These calculated values have been blurred a little, so none is exact

We ran approximate HSE06 on a Sr–vacancy defect pair (Sr_Hf–v_O) in monoclinic hafnium oxide (remark: the host may rearrange around Sr_Hf(0)) and found that its binding energy E_b (isolated defects minus complex) for neutral pair from neutral constituents is 7.68 eV. When an Al–O defect pair (Al_Si–O_i) in 4H-silicon carbide is calculated with approximate HSE06, the binding energy E_b (isolated defects minus complex) for Al_Si^{×} + O_i^{•} ⇌ (Al_Si–O_i)^{•} is 1.23 eV. When a Be–Ga defect pair (Be_Al–Ga_Al) in aluminum nitride (AlN) is calculated with approximate HSE06, the binding energy E_b (isolated defects minus complex) for Fermi level at the valence band maximum is 0.11 eV. We ran approximate HSE06 on a Cl–Ge defect pair (Cl_O–Ge_Ga) in β-gallium oxide and found that its binding energy E_b (isolated defects minus complex) for neutral pair from neutral constituents is 0.22 eV. When Al on Hf's site next to W on Hf's site in HfZrO4 (Pc) (an ordered alloy) is calculated with approximate HSE06, the binding energy E_b (isolated defects minus complex) for Al_Hf′ + W_Hf′ ⇌ (Al_Hf–W_Hf)′′ is 0.24 eV. We ran approximate HSE06 on a Hf–vacancy defect pair (Hf_Al–v_O) in rhombohedral perovskite lanthanum aluminate and found that its binding energy E_b (isolated defects minus complex) for Hf_Al^{•} + v_O^{×} + e⁻ ⇌ (Hf_Al–v_O)^{×} is 0.29 eV. We ran approximate HSE06 on an Au–Si defect pair (Au_Si–Si_i) in silicon (Si) and found that its binding energy E_b (isolated defects minus complex) for Au_Si′ + Si_i^{×} ⇌ (Au_Si–Si_i)′ is 2.2 eV. When a N–O defect pair (N_B–O_N) in h-boron nitride (P63/mmc, No. 194) is calculated with approximate HSE06, the binding energy E_b (isolated defects minus complex) for N_B^{×} + O_N^{•} ⇌ (N_B–O_N)^{•} is 1.26 eV. We ran approximate HSE06 on Y on Al's site next to interstitial H in alpha-Al2O3 (R-3c) and found that its binding energy E_b (isolated defects minus complex) for Y_Al^{×} + H_i^{•} ⇌ (Y_Al–H_i)^{•} is 0.85 eV. We ran approximate HSE06 on an Al–vacancy defect pair (Al_Y–v_O) in cubic yttrium oxide and found that its binding energy E_b (isolated defects minus complex) for Al_Y^{×} + v_O^{×} ⇌ (Al_Y–v_O)^{×} is 0.9 eV. We ran approximate HSE06 on a F–Nb defect pair (F_O–Nb_Ti) in rutile (titanium dioxide) (remark: sensitive to the host's soft mode) and found that its binding energy E_b (isolated defects minus complex) for F_O^{×} + Nb_Ti^{×} ⇌ (F_O–Nb_Ti)^{×} is -0.41 eV. We ran approximate HSE06 on Ge on La's site next to Si on La's site in hexagonal La2O3 (P-3m1) and found that its binding energy E_b (isolated defects minus complex) for Ge_La′′′ + Si_La^{•} ⇌ (Ge_La–Si_La)′′ is 0.68 eV. When Li on Zn's site next to a vacancy of In in InGaZnO4 (P2/m) (an ordered alloy) is calculated with approximate HSE06 (remark: Li_Zn–v_In(0) can rearrange into a lower defect; the host may rearrange around Li_Zn–v_In(0); Li_Zn–v_In can rearrange into a lower defect; the host may rearrange around v_In(0)), the binding energy E_b (isolated defects minus complex) for neutral pair from neutral constituents is 0.61 eV. We ran approximate HSE06 on a F–F defect pair (F_O–F_O) in quartz (silica) (P3221, No. 154) and found that its binding energy E_b (isolated defects minus complex) for F_O^{•} + F_O^{•} ⇌ (F_O–F_O)^{••} is -0.57 eV. When a Te–vacancy defect pair (Te_As–v_Al) in aluminum arsenide (AlAs) is calculated with approximate HSE06 (remark: v_Al can rearrange into a lower defect), the binding energy E_b (isolated defects minus complex) for Te_As^{•} + v_Al′′′ ⇌ (Te_As–v_Al)′′ is 1.78 eV.